# Neural-network predictions for possibly hypothetical materials (not first-principles results)

amorphous La94Ta6 oxynitride with 5% N; ML-r²SCAN (remark: a learned potential made the glass); static dielectric constant: 27
amorphous Zr0.55La0.23Hf0.17Si0.05O1.885; ML-r²SCAN (remark: a learned potential made the glass); static dielectric constant: 22
amorphous MgGeOxNy (Mg:Ge = 77:23, O:N = 68:32); ML-r²SCAN (remark: a learned potential made the glass); static dielectric constant: 11
amorphous Ta0.74B0.26O2.24; ML-r²SCAN (remark: a learned potential made the glass); static dielectric constant: 15
amorphous Ge0.08Te0.45Se0.47; ML-r²SCAN (remark: a learned potential made the glass); static dielectric constant: 21
amorphous Ba0.66Lu0.34O1.17; ML-r²SCAN (remark: a learned potential made the glass); static dielectric constant: 16
amorphous Ge0.2As0.14Te0.12Se0.54; ML-r²SCAN (remark: a learned potential made the glass); static dielectric constant: 11
amorphous Mn0.34Si0.5N0.16 (2.847 g/cc); ML-r²SCAN (remark: a learned potential made the glass); static dielectric constant: 16
amorphous Na0.44La0.3Ta0.26O1.32; ML-r²SCAN (remark: a learned potential made the glass); static dielectric constant: 16
amorphous B56Bi32Co12 oxynitride with 50% N; ML-r²SCAN (remark: a learned potential made the glass); static dielectric constant: 14
amorphous Zn0.42Ga0.39Sn0.19O1.385; ML-r²SCAN (remark: a learned potential made the glass); static dielectric constant: 13
amorphous Ta0.55Sr0.45O1.825; ML-r²SCAN (remark: a learned potential made the glass); static dielectric constant: 14
amorphous Ta76Ti24 oxide; ML-r²SCAN (remark: a learned potential made the glass); static dielectric constant: 21
amorphous ZrYSiOxNy (Zr:Y:Si = 67:20:13, O:N = 72:28); ML-r²SCAN (remark: a learned potential made the glass); static dielectric constant: 23
amorphous AlBOxNy (Al:B = 75:25, O:N = 68:32); ML-r²SCAN (remark: a learned potential made the glass); static dielectric constant: 8
amorphous Al0.57Si0.18S0.25; ML-r²SCAN (remark: a learned potential made the glass); static dielectric constant: 13
amorphous AlSiOxNy (Al:Si = 60:40, O:N = 78:22); ML-r²SCAN (remark: a learned potential made the glass); static dielectric constant: 8
amorphous Sr0.28As0.34Te0.38; ML-r²SCAN (remark: a learned potential made the glass); static dielectric constant: 19
amorphous ZrBOxNy (Zr:B = 92:8, O:N = 90:10); ML-r²SCAN (remark: a learned potential made the glass); static dielectric constant: 24
amorphous Ta0.95Ga0.05O2.45; ML-r²SCAN (remark: a learned potential made the glass); static dielectric constant: 18
amorphous As0.24Te0.49S0.27; ML-r²SCAN (remark: a learned potential made the glass); static dielectric constant: 22
amorphous W0.54Ti0.39Hf0.07O2.54; ML-r²SCAN (remark: a learned potential made the glass); static dielectric constant: 15
amorphous Hf39Al35Sc26 oxide; ML-r²SCAN (remark: a learned potential made the glass); static dielectric constant: 16
amorphous W0.58Zr0.15Ba0.15Ge0.12O2.43; ML-r²SCAN (remark: a learned potential made the glass); static dielectric constant: 11